A fitted model's guesses for real and hypothetical materials (not calculations)

InP2 (P43212), In migration by the vacancy mechanism, charge: 2, path: the easiest; ML-HSE06 on a learned potential's paths; migration barrier 1.0 eV
ordered Cs0.5Na3.5Br (1 1 0) surface (#123); ML-r²SCAN+rVV10; work function 2.4 eV
AlGaAs2(110) with a TaRh3 overlayer; ML-DFT (r2SCAN); interface energy 0.7 J/m²
KNaLi2MoSO8 (P-1); ML-DFT (r2SCAN); hole mass 20 m_e
ordered MnFeSi0.125Sn0.875O4 (#2); ML-r²SCAN+U; bulk modulus 131 GPa
melt-quenched amorphous Si0.45Al0.39Ti0.16O1.805; ML-hybrid DFT (HSE06) (remark: a learned potential made the glass); estimated gap with tail states 4.4 eV
C14H10N6S4Ba (#9); ML-r²SCAN+rVV10; hole mass 11 m_e
Nd2BC (#12); ML-r²SCAN, quasi-harmonic to first order; mean linear thermal expansion at 300 K by r2SCAN 9 10⁻⁶/K
HfSr8Te2 (#12); ML-r²SCAN+rVV10; estimated band gap 0.0 eV
amorphous Ge32Ga14S42Te12; ML-r²SCAN+D3 (remark: a learned potential made the glass); formation energy -0.3 eV/atom
Cs2La4Zn3SnTe4S8 (P-1); ML-r²SCAN+rVV10; bulk modulus 30 GPa
melt-quenched amorphous SiAlYOxNy (Si:Al:Y = 47:38:15, O:N = 70:30); ML-hybrid DFT (HSE06) (remark: a learned potential made the glass); estimated gap with tail states 4.5 eV
melt-quenched amorphous H-Si (46 at.% Si, balance H, 2.042 g/cm3); ML-r²SCAN+rVV10 (remark: a learned potential made the glass); formation energy 0.2 eV/atom
Ag3Cd3AlNd3P7 (#62); ML-DFT (r2SCAN); hole mass 0.5 m_e
AlScF6 (#148); ML-r²SCAN+U and HSE06; electronic permittivity 2.0
CaFeCeP3O12 (11-20) surface (#161); ML-r²SCAN+U; ionization potential 7.7 eV